Output of a DFT surrogate for possibly hypothetical materials.

Co2VGe (space group Fm-3m), neutral Co vacancy, Co-rich / ML-r²SCAN / energy of formation 0.55 eV
Ti2MgN (space group R3m), neutral Ti vacancy, Ti-rich / ML-r²SCAN / energy of formation 3.25 eV
Al$_{3}$Ge$_{3}$ILi$_{4}$O$_{12}$ sodalite, neutral V$_{Ge}$ defect, Ge-rich growth conditions / ML-r²SCAN / energy of formation 10.32 eV
Ir$_{9}$Ni$_{9}$Ti$_{4}$Y$_{2}$ (space group Fmmm), neutral V$_{Ir}$ defect, Ir-rich growth conditions / ML-r²SCAN / energy of formation 1.42 eV